# Estimates from a network trained on simulations for possibly hypothetical materials

ML-r2SCAN+rVV10 with HSE06 band edges predicts that Cu3Au (111) deposited on SiO2 (0001) (quartz type) has an n-type SBH of 2.74 eV.
ML-DFT (r2SCAN) predicts that Na3Pu2Se6V(20-1) surface (C2/m, No. 12) has an E_vac − EF of 3.88 eV.
ML-hybrid DFT (HSE06) gives BaS3V (P6_3/mmc, No. 194) a predicted band gap of 0.00 eV.
ML-DFT (r2SCAN) predicts that amorphous titanium hafnium oxide (Ti0.89Hf0.11O2) (remark: a learned potential made the glass) has a static k value of 30.4.
ML-r2SCAN+rVV10 predicts that BaAgSn (Imm2) has a bulk modulus K of 42.9 GPa.
ML-r2SCAN with HSE06 band edges gives a vacancy on the S sublattice in ordered Ba0.5Ca0.5S (Fd-3m, No. 227) (remark: further charges may be stable) a (0/+1) thermodynamic transition level above the valence band edge of 2.90 eV.
ML-hybrid DFT (HSE06) gives AlO2TeY (P2_1/m, No. 11) a clamped-ion dielectric permittivity ε(∞) of 5.29.
ML-HSE06+SOC gives In0.25Ga0.75As0.375P0.625/AlP on GaAs(001) (remark: this method failed a lab check) a VBO (In0.25Ga0.75As0.375P0.625 relative to AlP) of 0.66 eV.
ML-r2SCAN+rVV10 predicts that Nb (110) on a K2PtCl4 (111) substrate (remark: this method failed a lab check) has a work per unit area to separate the interface into two free surfaces of 2.01 J/m^2.
ML-DD-RSH-CAM gives interstitial H in NO39Pb8TcTi15 (Pm, No. 6) (remark: further charges may be stable) a (-1/0) thermodynamic transition level above the valence band edge of 3.01 eV.
ML-DFT (r2SCAN) gives N2PaSeY (Cm, No. 8) a rigidity modulus of 58 GPa.
ML-r2SCAN+U gives LaTi3O6 (P21/c) an E_form of -3.35 eV per atom.
ML-HSE06+SOC predicts that the junction between InAsP (P content 31.25%) and AlAsSb (Sb content 87.5%), (001) orientation, at the in-plane lattice constant of In0.375Al0.625As (remark: this method failed a lab check) has a VBO (InAs0.6875P0.3125 relative to AlAs0.125Sb0.875) of -0.40 eV.
ML-DFT (r2SCAN) predicts that TaIr3Ge3 (P4mm) has an E_form of -0.28 eV per atom.
ML-DFT (r2SCAN) predicts that a-SiScSrOx (Si:Sc:Sr = 54:34:12) (remark: a learned potential made the glass) has an E_form of -3.24 eV per atom.
ML-DFT (r2SCAN) predicts that a-Hf-La-Zr-O-N (cation ratio Hf:La:Zr = 61:28:11, N/(N+O) = 0.13) (remark: a learned potential made the glass) has a static k value of 22.6.
ML-r2SCAN+rVV10 gives Hf2Te3Pt3 (Pm) a predicted band gap of 0.00 eV.
an ML model of a learned potential gives a-As–Se–S (19 at.% As, 67 at.% Se and 14 at.% S) a mass density of 3.88 g/cm³.
ML-DFT (r2SCAN) gives Ba3IrLiTe6 (C2/c, No. 15) a hole effective mass mh* of 1.33 m_0.
ML-DFT (r2SCAN) gives B6Hf4Li(0001) surface (P-6m2, No. 187) a surface energy γ of 0.92 J/m^2.
ML-hybrid DFT (HSE06) predicts that BaCeCr2I2O12 (P1, No. 1) has a predicted band gap of 2.43 eV.
ML-r2SCAN+rVV10 predicts that Os (0001) deposited on TiO2-ended cubic perovskite-structured SrTiO3 (001) (remark: this method failed a lab check) has a reversible work per unit area to separate the interface into two free surfaces of 1.76 J/m^2.
ML-r2SCAN+rVV10 predicts that a-Si-P-O-N (cation ratio Si:P = 78:22, N/(N+O) = 0.35) (remark: a learned potential made the glass) has a mass density of 2.60 g/cm³.
an ML model of the study of adsorption in HSE06+D4 (starting from r2SCAN's structures) predicts that CCuNb2(10-12) surface (P-3m1, No. 164) has an E_ads of NH3 (HSE06+D4) of -1.33 eV.
ML-r2SCAN+rVV10 predicts that ML ZrNCl in contact with ZrSiS has a Wad (unrelaxed) of 0.24 J/m^2.
ML-DFT (r2SCAN) predicts that In2SiTe (P-4m2, No. 115) (temperature: 300) has a Tr(κL)/3 of the isotopically pure material at 300 K (BTE, r2SCAN functional) of 9.3 W m⁻¹ K⁻¹.
ML-r2SCAN with HSE06's shift predicts that a-Ge–Sb–Se (18 at.% Ge, 27 at.% Sb and 55 at.% Se) (remark: a learned potential made the glass; this method failed a lab check) has a predicted Tauc gap of 1.12 eV.
ML-r2SCAN+U predicts that the (010) surface of Co2P2O7 (C2/c) (from the bulk band edges) has an ionisation energy of 6.88 eV.
ML-HSE06+SOC predicts that Hg0.6875Cd0.3125Te/Hg0.625Zn0.375Te on CdSe0.6875Te0.3125(110) (remark: this method failed a lab check) has a CBO (Hg0.625Zn0.375Te relative to Hg0.6875Cd0.3125Te) of 0.17 eV.
ML-r2SCAN+rVV10 with HSE06 band edges gives TiRe (100) deposited on monoclinic ZrO2 (11-1) (remark: this method failed a lab check) an n-type SBH of 1.22 eV.
ML-DFT (r2SCAN) gives a pair of Co_Ru and Ru_Co antisite defects in Co3Ru (P6_3/mmc, No. 194) (charge: 0) a defect formation energy E_form of a closely spaced antisite pair of -0.13 eV.
ML-r2SCAN+rVV10 predicts that Cu as a dilute alloying solute in Ge (P6_3/mmc, No. 194) has an enthalpy of dissolution of the solute from its elemental form of 1.23 eV.